Machine-learning estimates, not calculations

[ML-estimated r2SCAN+rVV10] ZnSe(100) (F-43m)/InS(100) (Pnnm) interface: work of separation = 0.4 J/m²
[ML-estimated r2SCAN+rVV10] CaAg(001) (Cmcm)/LaSe(100) (Fm-3m) interface: work of separation = 0.9 J/m²
[ML-estimated r2SCAN+rVV10] Fm-3m Yb(100) on C2/m Sc2Si2O7(110) (remark: this method failed a lab check: work of separation): work of separation = 1 J/m²
[ML-estimated r2SCAN+rVV10] PdTe(10-10) (P63/mmc)/Ti3Se4(10-10) (P63/m) interface: work of separation = 1.1 J/m²
[ML-estimated r2SCAN+rVV10] ScGe(001) (Cmcm)/KI(100) (Fm-3m) interface (remark: this method failed a lab check: work of separation): work of separation = 0.5 J/m²
[ML-estimated r2SCAN+rVV10] Pbam PbZrO3(001) on I-4 ZnAl2Te4(100): work of separation = 0.3 J/m²
[ML-estimated r2SCAN+rVV10] N-terminated TaN(10−12) (tungsten carbide type) with a Ca(111) overlayer (remark: this method has passed no lab check, and failed one on pairs that react): work of separation = 2.7 J/m²
[ML-estimated r2SCAN+rVV10] rock salt-structured LiF(110) with a Zr(0001) overlayer (remark: this method failed a lab check: a work of adhesion's change between two substrates): work of separation = 0.8 J/m²
[ML-estimated r2SCAN+rVV10] YB4(100) (P4/mbm)/AgCd2GaS4(100) (Pmn21) interface (remark: this method failed a lab check: work of separation): work of separation = 2 J/m²
[ML-estimated r2SCAN+rVV10] TiIr3(100) (Pm-3m)/NaErS2(10-14) (R-3m) interface (remark: this method failed a lab check: work of separation): work of separation = 2 J/m²
[ML-estimated r2SCAN+rVV10] P42/mnm Ti2N(111) on Pnma GeS(100) (remark: this method failed a lab check: work of separation): work of separation = 2.6 J/m²
[ML-estimated r2SCAN+rVV10] P21212 Pd7Se4(100) on P63/mmc Re(10-11): work of separation = 4 J/m²
[ML-estimated r2SCAN+rVV10] W(111) (Im-3m)/LaPd3(111) (Pm-3m) interface: work of separation = 3.3 J/m²
[ML-estimated r2SCAN+rVV10] YMg(100) (Pm-3m)/YNiSb(110) (F-43m) interface (remark: this method failed a lab check: work of separation): work of separation = 2.2 J/m²
[ML-estimated r2SCAN+rVV10] FePt(101) (P4/mmm)/AgInTe2(001) (I-42d) interface (remark: this method failed a lab check: work of separation): work of separation = 1.7 J/m²
[ML-estimated r2SCAN+rVV10] TiO2(100) (P42/mnm)/YNiSb(100) (F-43m) interface: work of separation = 1.5 J/m²
[ML-estimated r2SCAN+rVV10] LuIr2(111) (Fd-3m)/Co(10-11) (P63/mmc) interface: work of separation = 4.1 J/m²
[ML-estimated r2SCAN+rVV10] MgCu2(110) (Fd-3m)/CsBr(110) (Pm-3m) interface (remark: this method failed a lab check: work of separation): work of separation = 0.5 J/m²
[ML-estimated r2SCAN+rVV10] Fe3O4(100) (Fd-3m)/C(100) (Fd-3m) interface (remark: this method failed a lab check: work of separation): work of separation = 4.4 J/m²
[ML-estimated r2SCAN+rVV10] ZrW2(111) (Fd-3m)/Si(100) (Fd-3m) interface (remark: this method failed a lab check: work of separation): work of separation = 4 J/m²
[ML-estimated r2SCAN+rVV10] Mo(111) (Im-3m)/Fe(111) (Im-3m) interface: work of separation = 4.4 J/m²
[ML-estimated r2SCAN+rVV10] BaMg2Bi2(10-11) (P-3m1)/RuAl2(111) (Fddd) interface: work of separation = 1.4 J/m²
[ML-estimated r2SCAN+rVV10] Pd2Ge(10-10) (P-62m)/LaNi2(110) (Fd-3m) interface: work of separation = 3.1 J/m²
[ML-estimated r2SCAN+rVV10] Ag(001) on CaF2(110) (fluorite structure) (remark: this method failed a lab check: a work of adhesion's change between two substrates): work of separation = 0.5 J/m²